Provenance: each value below was estimated by a machine-learned model emulating the named method, and none was calculated or measured. Some random noise has been added.

In the ML-estimated HSE06 description of the As-on-Be substitution and the Be monovacancy side by side in BeO (P63mc), the binding energy (energy released when two neutral defects form a neutral pair) is 7.91 eV.
Note that the ML-estimated HSE06 pair binding energy for an adsorbed B atom directly beside Cl substituting for Se in monolayer MoSe2 (remark: all defects neutral) is about 2.5 eV.
Going by ML-estimated HSE06, the pairwise binding energy for Te occupying one Se site as a nearest neighbour of an extra Ta atom between lattice sites in bulk 2H-WSe2 (remark: all defects neutral) should be about 0.1 eV.
Note that the ML-estimated HSE06 complex binding energy (sum of the two neutral formation energies minus that of the neutral pair) for Na on the Zn sublattice directly beside a vacant S site in ZnS is 4.1 eV.
Within ML-estimated HSE06, the complex binding energy (sum of the two neutral formation energies minus that of the neutral pair) for a single Cr atom replacing Cu with one P atom in place of a host O atom as its nearest neighbour in cuprite Cu2O comes to 1.08 eV.
[ML-estimated HSE06] The binding energy (energy released when two neutral defects form a neutral pair) for one Ru atom adsorbed on the sheet and Si substituting for Se in adjacent positions in the monolayer MoSe2 lattice is 2.20 eV.
Note on Y2O3 (Ia-3) containing a vacant Y site and Co occupying one Y site as nearest neighbours: binding energy (energy released when two neutral defects form a neutral pair) with ML-estimated HSE06 is 0.5 eV.
System: zinc-blende GaSb containing a single F interstitial and a single Ag interstitial as nearest neighbours; functional: ML-estimated HSE06; defect-pair binding energy (all species neutral, positive for attraction): 1.00 eV.
The ML-estimated HSE06 prediction for the pair binding energy (energy of the isolated neutral defects minus that of the neutral pair) of the 1NN complex of the Ni interstitial with the Au_i defect in zinc-blende GaP is 1.1 eV.
In the case of SnO containing Te substituting for O and Br at a site normally held by O as nearest neighbours, the defect-pair binding energy (all species neutral, positive for attraction) from ML-estimated HSE06 is about 0.1 eV.
The table lists the ML-estimated HSE06 pairing energy (isolated neutral defects minus neutral pair, positive if bound) for H at a site normally held by S next to Cu at a site normally held by W in monolayer WS2 as 2.0 eV.
